Task: estimate the ML-r²SCAN result for the (001) surface of orthorhombic Ga2SbO (space group Pmmn).
Answer: WF 4.70 eV

Q: What does ML-r²SCAN give for the (331) surface of cubic SGa2 (space group Fm-3m)?
A: The WF is 4.28 eV.